Estimates, from a fitted model

Columns: ML-estimated fundamental band gap [eV]; ML-estimated thermal conductivity [W/(m K)]; ML-estimated volume per atom [Å³/atom]
K0.15ScCu2.85Se3 (potassium scandium copper selenide): 0.80, 1.04, 19.13
LiInS0.1O1.9: 3.9, 3.90, 11.21
CsNd0.8Gd0.2ZnSe3: 2.6, 0.74, 30.8
Ag1 Al2 Mg2 S22 Tb11: 2.6, 1.16, 21.6
In0.74Al0.26Ag1.75Sb5.75Se11: 1.0, 0.54, 26.3
cubic LiF0.8Cl0.2 (Fm-3m): 10.5, 4.69, 10.33
In6 La2 Mo6 O27 Se1: 2.7, 2.29, 14.61
Mg6ErO8 (magnesium erbium oxide): 6.7, 5.9, 10.49
Ge0.2Sn0.8F2: 4.3, 1.00, 17.52
Li2ZnSnO4: 4.0, 6.3, 10.87
Rb0.2Tl0.8I: 2.8, 0.320, 41.1
Rb2Hg3Se4 (rubidium mercury selenide): 2.0, 0.376, 30.2
Ca2NdNbO6 (calcium neodymium niobium oxide): 3.9, 1.94, 13.54
orthorhombic Ni2 Se4 Si1 (Pnma): 0.9, 2.37, 19.16
Ca2PtS4 (calcium platinum sulfide): 1.4, 2.23, 21.8
Sc(CuTe)3: 0.22, 1.39, 22.4
Ho1 Nb1 O6 Zn2: 3.7, 2.17, 11.80
InSi0.05Ge0.95Te3: 0.9, 0.68, 31.4
monoclinic C5 O5 Pd2 S1 (P21/c): 2.9, 3.04, 16.23
La2RuS5 (lanthanum ruthenium sulfide): 0.72, 1.45, 21.7
SiS0.1O1.9: 7.6, 4.51, 14.04
Ca0.1Cd0.9F2 (calcium cadmium fluoride): 6.9, 2.24, 13.16
ZnSnSe3 (zinc tin selenide): 1.7, 1.64, 26.2
RbNd2CuSe4 (rubidium neodymium copper selenide): 1.6, 1.16, 27.6